Estimates, from a fitted model

For each compound: ML-estimated highest zone-centre phonon frequency [cm⁻¹]; ML-estimated tensile modulus [gigapascals]; ML-estimated temperature of fusion [kelvins]; ML-estimated shear modulus [GPa]
Ga1 O3 Yb1 is 696 231 2200 86
Ag1 Cs1 Si2 is 615 24.1 850 9.2
Ag1 Bi1 Cs2 F6 is 440 39.4 950 15.3
Si0.91Ge0.09 is 518 147 1500 61
Ba1 Ge3 Hf1 O9 is 925 117 1800 43.7
Co2 Eu2 O5 is 582 152 1800 58
O6 S1 Ta2 is 1083 126 1500 48.5
GdY3(BO3)4 is 1255 173 1900 67
CsAsH6 is 2097 12.0 400 4.84
H8 In1 N4 Rb1 is 3342 37.7 650 14.9
C2 Na1 Rh1 is 1693 89 1200 35.2
C4 Cl4 O2 Se1 is 1825 11.4 360 4.48
Ti3VS (Cmcm) is 437 196 1800 75
Mg3 P3 Sm1 is 345 101 1700 41.7
Lu1 O6 is 1366 42.2 660 16.3
Br1 C1 Nb1 is 929 73 1500 29.2
K2NaIn0.98Ce0.02H6 is 1470 35.7 690 14.9
Cd1 Cl4 K2 is 248 22.6 820 8.9
CoH2C4N4 is 3527 27.0 530 10.7
Cr3 H6 K1 O14 Se2 is 2096 87 1000 35.7
Ni2LiClO6 is 1053 98 1100 38.9
Sr2GaGeSb is 246 61 1300 25.3
Mn1 O7 P2 is 1204 128 1100 53
Ga1 Ge1 H1 Sr1 is 1143 90 980 39.4
O2 Sm1 is 706 174 2400 67
Cu1 F6 Pb1 is 574 39.1 720 16.3
Cl3 Cs1 Zn1 is 317 17.7 630 6.9
As8 In5 K9 is 216 29.8 1000 11.7
Ge2 O7 Sm2 (Fd-3m, No. 227) is 782 280 1900 109
Ba4 C1 N4 is 1727 40.1 1200 15.6
CaHF (P4/nmm) is 914 93 1400 38.0
KP(GeO3)3 is 1138 106 1300 40.9